# Properties predicted by machine learning

Task: estimate the ML-HSE06+SOC result for the InxGa1−xP (x = 0.5)–In0.25Al0.75As0.75Sb0.25 heterointerface on a (001) InP substrate.
Answer: estimated Eg(In0.25Al0.75As0.75Sb0.25) 1.61 eV

Task: estimate the ML-HSE06+SOC result for the AlAs–AlxGa1−xAs (x = 0.5) heterointerface on a (001) InP substrate.
Answer: estimated Eg(Al0.5Ga0.5As) 1.42 eV

Task: estimate the ML-HSE06+SOC result for the In0.6875Al0.3125As0.3125P0.6875–ZnxCd1−xSe (x = 0.5) heterointerface on a (001) InP substrate.
Answer: estimated Eg(Zn0.5Cd0.5Se) 1.73 eV

Q: What does ML-HSE06+SOC give for the GaP1−xSbx (x = 0.1875)–InxAl1−xP (x = 0.25) heterointerface on a (001) GaAs substrate?
A: The estimated Eg(In0.25Al0.75P) is 2.06 eV.